Machine-learning estimates, not calculations

trimolybdenum silicide (100) (Pm-3n) on top of PtAl(111) (P2<sub>1</sub>3) was studied in ML-r2SCAN+rVV10, where its work of separation equals 4.16 J/m².
Fm-3m CoSi2(111) on Fddd BaAu2P4(001) was studied in ML-r2SCAN+rVV10 (remark: this method failed a lab check: work of separation), where its work of separation equals 1.85 J/m².
Nb<sub>3</sub>Si<sub>2</sub>(110) (P4/mbm) on top of gallium selenide (0001) (P-6m2) was studied in ML-r2SCAN+rVV10 (remark: this method failed a lab check: work of separation), where its work of separation equals 1.21 J/m².
Within ML-r2SCAN+rVV10, the interface between gold(111) and ruthenium diboride-structured osmium diboride (210) (remark: this method has passed no lab check, and failed one on pairs that react) is found to have a work of separation of 2.36 J/m².
Within ML-r2SCAN+rVV10, Tl(0001) on ReB2(11−20) (rhenium diboride structure) (remark: this method has passed no lab check, and failed one on pairs that react) is found to have a work of separation of 1.99 J/m².
Within ML-r2SCAN+rVV10, the interface between platinum(001) and FeSi-structured rhodium silicide (110) (remark: this method has passed no lab check, and failed one on pairs that react) is found to have a work of separation of 4.09 J/m².
Within ML-r2SCAN+rVV10, cobalt(0001) (P6<sub>3</sub>/mmc) on top of Pd<sub>13</sub>Te<sub>3</sub>(100) (Fd-3m) is found to have a work of separation of 3.05 J/m².
Within ML-r2SCAN+rVV10, Cmcm ZrTe5(010) on P63/mmc AlTi4N3(0001) is found to have a work of separation of 2.17 J/m².
Within ML-r2SCAN+rVV10, molybdenum disulfide (0001) (R3m) on top of lithium sulfide (110) (Fm-3m) is found to have a work of separation of 0.25 J/m².
P-6m2 GaSe(0001) on Pnma SrZnO2(100) was studied in ML-r2SCAN+rVV10, where its work of separation equals 0.27 J/m².
Within ML-r2SCAN+rVV10, cobalt monoboride (001) (Pnma) on top of Ti<sub>5</sub>Al<sub>2</sub>C<sub>3</sub>(0001) (R-3m) is found to have a work of separation of 5.95 J/m².
aluminum arsenide (110) (F-43m) on top of AgLaOS(001) (P4/nmm) was studied in ML-r2SCAN+rVV10, where its work of separation equals 1.03 J/m².
Within ML-r2SCAN+rVV10, ruthenium diboride (110) (Pmmn) on top of copper scandium oxide (11-22) (P6<sub>3</sub>/mmc) (remark: this method failed a lab check: work of separation) is found to have a work of separation of 2.34 J/m².
Within ML-r2SCAN+rVV10, pentavanadium trisilicide (100) (I4/mcm) on top of magnesium bromide (0001) (P-3m1) (remark: this method failed a lab check: work of separation) is found to have a work of separation of 0.49 J/m².
ruthenium(0001) (P6<sub>3</sub>/mmc) on top of antimony(0001) (R-3m) was studied in ML-r2SCAN+rVV10, where its work of separation equals 1.93 J/m².
Within ML-r2SCAN+rVV10, YGe(010) (Cmcm) on top of vanadium monoboride (111) (Cmcm) is found to have a work of separation of 3.01 J/m².
phosphorus(010) (Cmce) on top of cadmium oxide (100) (Fm-3m) was studied in ML-r2SCAN+rVV10, where its work of separation equals 0.55 J/m².
palladium monogermanide (101) (Pnma) on top of scandium monoselenide (100) (Fm-3m) was studied in ML-r2SCAN+rVV10, where its work of separation equals 1.53 J/m².
Within ML-r2SCAN+rVV10, Ta<sub>2</sub>GaC(0001) (P6<sub>3</sub>/mmc) on top of copper(100) (Fm-3m) is found to have a work of separation of 4.46 J/m².
cesium(110) (Im-3m) on top of gallium fluoride (01-12) (R-3c) was studied in ML-r2SCAN+rVV10 (remark: this method failed a lab check: work of separation), where its work of separation equals 1.25 J/m².
ruthenium diantimonide (010) (Pnnm) on top of calcium stannate (01-12) (R-3) was studied in ML-r2SCAN+rVV10, where its work of separation equals 0.75 J/m².
Within ML-r2SCAN+rVV10, the interface between nickel monoaluminide (110) and carbon(110) (diamond type) (remark: this method failed its lab check) is found to have a work of separation of 3.75 J/m².
Within ML-r2SCAN+rVV10, Pbam Ti9Se2(100) on Fm-3m LaMg3(110) is found to have a work of separation of 2.34 J/m².
Within ML-r2SCAN+rVV10, Ni(111) on Sc-ended ScB2(11−21) (aluminium diboride structure) (remark: this method has passed no lab check, and failed one on pairs that react) is found to have a work of separation of 3.1 J/m².
Within ML-r2SCAN+rVV10, nickel(110) (Fm-3m) on top of Cu<sub>6</sub>Sn<sub>5</sub>(100) (C2/c) is found to have a work of separation of 3.34 J/m².
Within ML-r2SCAN+rVV10, Pm-3m SrHg(110) on Pnma Cr3C2(100) is found to have a work of separation of 2.33 J/m².
Within ML-r2SCAN+rVV10, rhodium silicide (110) (P2<sub>1</sub>3) on top of LaMg(110) (Pm-3m) is found to have a work of separation of 2.8 J/m².
Within ML-r2SCAN+rVV10, hafnium disulfide (0001) (P-3m1) on top of SrMg<sub>2</sub>Sb<sub>2</sub>(0001) (P-3m1) is found to have a work of separation of 0.48 J/m².
silver aluminum sulfide (101) (I-42d) on top of copper cadmium germanium selenide (001) (I-42m) was studied in ML-r2SCAN+rVV10, where its work of separation equals 0.51 J/m².
Within ML-r2SCAN+rVV10, gold(100) (Fm-3m) on top of nickel(111) (Fm-3m) is found to have a work of separation of 3.32 J/m².
NbRh<sub>3</sub>(100) (Pm-3m) on top of cesium sulfide (100) (Pnma) was studied in ML-r2SCAN+rVV10 (remark: this method failed a lab check: work of separation), where its work of separation equals 0.65 J/m².
R-3m Bi(01-12) on Fm-3m DyH2(110) was studied in ML-r2SCAN+rVV10, where its work of separation equals 1.04 J/m².